A fitted model's guesses for real and hypothetical materials:

When amorphous Cu91Hf9 oxide is calculated with ML-r²SCAN+rVV10 (remark: a learned potential made the glass), the density is 6.3 g/cm³. We ran ML-r²SCAN+rVV10 on a-Ga8P92 (remark: a learned potential made the glass) and found that its density is 2.9 g/cm³.